Machine-learning estimates, not calculations

compound, method, remark, result
tetragonal PrOI(001)/orthorhombic PbZrO3(001) interface, surrogate r²SCAN+rVV10, -, ideal work of separation (W_sep) 0.37 J/m2
orthorhombic Cu2GeTe3(010)/hexagonal Hf(10-11) interface, surrogate r²SCAN+rVV10, -, ideal work of separation (W_sep) 2.47 J/m2
P63/mmc Sc2O2S(0001) on P42/mnm SnO2(110), surrogate r²SCAN+rVV10, -, ideal work of separation (W_sep) 1.14 J/m2
Pn-3m Ag2O(100) on P42/mnm NiF2(100), surrogate r²SCAN+rVV10, -, ideal work of separation (W_sep) 1.22 J/m2
orthorhombic AuSn4(010)/orthorhombic V3B4(001) interface, surrogate r²SCAN+rVV10, -, ideal work of separation (W_sep) 3.1 J/m2
monoclinic MoO2(100)/WC-type MoP(0001) interface, surrogate r²SCAN+rVV10, -, ideal work of separation (W_sep) 3.12 J/m2
MAX-phase Zr2InN(10-10)/tetragonal HfH2(101) interface, surrogate r²SCAN+rVV10, -, ideal work of separation (W_sep) 1.36 J/m2
P-6m2 MoP(0001) on R-3m Ge4As2Te7(0001), surrogate r²SCAN+rVV10, this method failed a lab check: work of separation, ideal work of separation (W_sep) 2.24 J/m2
Fm-3m Co2FeAl(111) on Pm-3m HoRh(110), surrogate r²SCAN+rVV10, -, ideal work of separation (W_sep) 3.65 J/m2
Rh(111) on ZnO(11−20) (wurtzite structure), surrogate r²SCAN+rVV10, this method failed a lab check: a work of adhesion's change between two substrates, separation work 1.69 J/m2
trigonal CaMg2As2(10-11)/rhombohedral KErTe2(10-11) interface, surrogate r²SCAN+rVV10, -, ideal work of separation (W_sep) 0.54 J/m2
cubic TiIr3(100)/hexagonal Ru(10-11) interface, surrogate r²SCAN+rVV10, -, ideal work of separation (W_sep) 5.7 J/m2